Estimates, from a fitted model

# ML-estimated elastic stiffness constant C12 [gigapascals]; ML-estimated formation enthalpy [eV per atom]; ML-estimated Young's modulus [GPa]
Te4.21Sb2.79Mo3: 44.3 -0.25 100
Ti0.64V0.36: 98 -0.01 80
AsPS4 (I-4): 3.24 -0.24 24
Br8K5Rb3: 5.9 -2.03 18
Co4SnDy7Ge12: 60 -0.69 130
MnGeF6: 6.7 -2.81 49
lanthanum monoxide: 61 -3.13 170
Nb0.23Mo0.77: 151 -0.09 300
cesium magnesium fluoride: 26.9 -3.56 65
Sn7Nb3: 73 -0.20 130
OsGe: 147 -0.11 190
Pd0.1Zr0.9Br3.1 (P63/mcm): 9.9 -1.56 20
Nb2.37Fe0.63: 134 -0.04 180
RuMnFe: 135 -0.04 240
Lu0.6La0.4B12: 88 -0.31 440
InCr3: 61 0.08 150
CeCu3Br9: 14.0 -1.02 21
Zn4OF6: 88 -2.47 100
Al0.4Ga0.6: 43.7 -0.04 77
Ga2Mg3Si3O12: 110 -2.97 220
TaTe: 38.4 -0.32 73
Co3.6Pd1.4Zn8: 98 -0.23 140
Co5.8144Si0.8Sb0.5056W0.88: 156 -0.17 250
CoNb2O9Pb3: 84 -2.04 140